Approximate values from a learned model for materials that may not exist (not simulated directly)

- Rb2SmAs2C7 (C2): ML-r2SCAN+rVV10 mean phonon frequency 469 cm-1
- InGeO3 (P-1): ML-r2SCAN+rVV10 mean phonon frequency 363 cm-1
- ScIrF6 (P21/m): ML-r2SCAN mean phonon frequency 299 cm-1
- ordered Zr0.75Ti0.25N (R-3m): ML-r2SCAN mean phonon frequency 342 cm-1
- Ba2CuTe2O9 (Cmcm): ML-r2SCAN mean phonon frequency 340 cm-1
- Mn3V7Ga2Pt3C5 (P63/mmc): ML-r2SCAN mean phonon frequency 303 cm-1
- SrYAlGa2O7 (Pc): ML-r2SCAN mean phonon frequency 366 cm-1
- NaScTiS4 (Imma): ML-r2SCAN mean phonon frequency 214 cm-1
- Dy2CuAs8O16 (P21/c): ML-r2SCAN mean phonon frequency 342 cm-1
- TiVGe (I4/mmm): ML-r2SCAN mean phonon frequency 223 cm-1
- SrMnSb2S6 (P42mc): ML-r2SCAN+U mean phonon frequency 172 cm-1
- Sr2BrIF2 (P4mm): ML-r2SCAN+rVV10 mean phonon frequency 156 cm-1
- Gd2HfO2 (I4/mmm): ML-r2SCAN mean phonon frequency 218 cm-1
- YAgF4 (Pnma): ML-r2SCAN mean phonon frequency 224 cm-1
- Al4CuSi4Ag3Se16 (P4/mmm): ML-r2SCAN mean phonon frequency 187 cm-1
- Sr2GeS4 (Pnma): ML-r2SCAN+rVV10 mean phonon frequency 191 cm-1
- alpha-Li2MnSnS4: ML-r2SCAN mean phonon frequency 232 cm-1
- KBa3InSnBiTe5 (C2): ML-r2SCAN+rVV10 mean phonon frequency 82 cm-1
- AuAl8 (I4/mmm): ML-r2SCAN mean phonon frequency 212 cm-1
- RbNaRe2S4O4 (C2/m): ML-r2SCAN mean phonon frequency 291 cm-1
- Cs2Sc3Nb6BO22 (C2): ML-r2SCAN mean phonon frequency 382 cm-1
- Rb2GeSe3 (P-1): ML-r2SCAN+rVV10 mean phonon frequency 117 cm-1
- Tm3LuFe4 (P21/c): ML-r2SCAN mean phonon frequency 130 cm-1
- SrCo2Fe(PO4)3 (Imma): ML-r2SCAN+U mean phonon frequency 465 cm-1
- AlTe (P63/mmc): ML-r2SCAN+rVV10 mean phonon frequency 184 cm-1
- Cs8TiCd6SiTe17 (R-3): ML-r2SCAN mean phonon frequency 91 cm-1
- Ni3O2F4 (P42/mnm): ML-r2SCAN+U mean phonon frequency 328 cm-1
- Ga2SeO5 (Immm): ML-r2SCAN+U mean phonon frequency 371 cm-1
- MnBHfS3 (Cmcm): ML-r2SCAN mean phonon frequency 273 cm-1
- BiAl2N2 (R-3m): ML-r2SCAN mean phonon frequency 385 cm-1
- Ge3BiClO4 (R-3m): ML-r2SCAN+rVV10 mean phonon frequency 268 cm-1
- CuMoRuO6 (P-31c): ML-r2SCAN mean phonon frequency 356 cm-1